These calculated values have been blurred a little, so none is exact

At the approximate HSE06 level, N on O's site next to interstitial H in HfO2 [Pca21] shows a binding energy (positive if they attract) (N_O(+1) + H_i(+1) → N_O–H_i(+2)) of 0.57 eV.
According to approximate HSE06, La replacing Zr paired with an O vacancy defect in HfZrO₄ (hafnium zirconate) [Pc, #7] (modeled as an ordered alloy) has a binding energy (positive if they attract) (La_Zr(-1) + v_O(+1) → La_Zr–v_O(0)) of 0.84 eV.
According to approximate HSE06, P replacing Si paired with a H interstitial defect in 4H-carborundum has a binding energy (positive if they attract) (between neutral defects) of 2.36 eV.
At the approximate HSE06 level, Hf on Ga's site next to Mg on Ga's site in beta-Ga2O3 [C2/m] shows a binding energy (positive if they attract) (between neutral defects) of 3.84 eV.
According to approximate HSE06, B on Si's site next to In on Si's site in diamond cubic Si [Fd-3m] has a binding energy (positive if they attract) (between neutral defects) of 0.14 eV.
At the approximate HSE06 level, Ge on Si's site next to P on Si's site in α-quartz SiO2 [P3221] shows a binding energy (positive if they attract) (Fermi level at mid-gap) of -0.1 eV.